| Crystal | Space group | Functional | Result |
|---|---|---|---|
| Ag4Pd5Ge6 | #160 | ML-r2SCAN meta-GGA | interband contribution to ε_2 at 1 eV 44.7 |
| In2Ta2TiTe6 | #189 | ML-r²SCAN+rVV10 | atomic volume 27.9 A^3/atom |